All results below come from a machine-learned surrogate that estimates what the named method would give; none is a calculation or measurement. Some random noise has been added.

The ML-r²SCAN+rVV10 functional places the relaxed interfacial work of separation for the Pd(001)/SrMoO3(110) (cubic perovskite type) interface after the addition of oxygen impurities at 1.0e15 cm⁻² (remark: this method has passed no lab check, and failed one on pairs that react) at 2.1 J m-2.
At the ML-HSE level, the E_bind (neutral defects, isolated defects minus complex) for the molybdenum-barium pair (Moᵢ–Ba(Si)) in Si is 2.79 eV.
In the case of the N_S substitutional defect and chromium at a site normally held by Mo in adjacent positions in the monolayer MoS2 lattice, the pair binding strength (energy by which the neutral pair lies below its separate neutral constituents) from ML-HSE is 1.14 eV.
Here the energy of segregation (dopant at the optimal interface site minus dopant in the semiconductor) for an interface between Ta5Si3 and Ge(100) containing one aluminum atom in an interstitial position (remark: an idealized interface) is given by ML-r²SCAN as -2.83 eV.
Using ML-r²SCAN+rVV10, we find that the relaxed interfacial work of separation for a layer of Ag(001) on a substrate of SrO(001) (rock salt type) with a sheet density of 9.1e14 carbon atoms per cm² sandwiched between them (remark: this method failed a lab check: a work of adhesion's change between two substrates) is about 0.5 J m-2.
For interstitial Zn next to interstitial Zr in ceria (CeO2) (Fm-3m), we find the ML-HSE Eb (> 0 is attractive) for neutral pair from neutral constituents to be about 0.5 eV.
What does ML-HSE give for the binding energy (energy released when two neutral defects form a neutral pair) of selenium at a site normally held by Mo adjacent to an adsorbed ruthenium atom in monolayer MoTe2? 2.36 eV.
Q: What is the ML-HSE binding energy (neutral pair relative to its separate neutral parts, positive if bound) for an added vanadium atom on top of the layer with a single phosphorus atom replacing Mo as its nearest neighbour in monolayer MoTe2? A: 3.0 eV.
The entry for a layer of Cr(110) on a substrate of NaF(001) (rock salt type) with an amount of carbon equivalent to 0.60 ML sandwiched between them (remark: not checked against measurements) records the ML-r²SCAN separation energy per unit area (after relaxation, impurity kept on the side that minimizes the energy) as 0.13 J m-2.
Applied to an interface holding 0.56 ML of fluorine between TiN(001) and Zr-terminated SrZrO3(010) (orthorhombic perovskite type) (remark: not checked against measurements), ML-r²SCAN gives the relaxed adhesion energy (work per area to split the interface, minimized over which surface keeps the impurity) as about 0.98 J m-2.
The ML-r²SCAN number for the relaxed work of separation (cost per unit area of detaching the film, with the impurity on the more favourable face) of an overlayer of Co(0001) on WO3(001) (monoclinic tungsten trioxide type) with 1.3e15 oxygen atoms per square centimetre at the buried interface (remark: not checked against measurements) is about 0.1 J m-2.
The segregation energy (best interface site versus semiconductor bulk, negative values favour pile-up) that ML-r²SCAN assigns to sulfur at a site normally held by Si sitting between the TiOs film and the Si(111) surface (remark: an idealized interface) is about -1.8 eV.
Turning to a complex of ruthenium in an interstitial position and bromine on the silicon site in zinc-blende SiGe (an ordered alloy), the ML-HSE binding energy (positive if they attract) (between neutral defects) amounts to 1.5 eV.
Applied to the As-Br pair (As_Si–Br_Ge) in zinc blende Si0.5Ge0.5 (alloy in an ordered configuration), ML-HSE gives the E_b (neutral defects, isolated defects minus complex) as 1.3 eV.
For the association energy (neutral defects, isolated defects minus complex) for interstitial Cl next to interstitial Ru in wurtzite ZnO (P63mc), the ML-HSE value is 3.04 eV.
Turning to TiN(001) on TiSi-terminated Ti5Si3(0001) (Mn5Si3 type) with 4.9 oxygen atoms per square nanometre trapped beneath the film (remark: not checked against measurements), the ML-r²SCAN relaxed separation energy per unit area amounts to 1.0 J m-2.
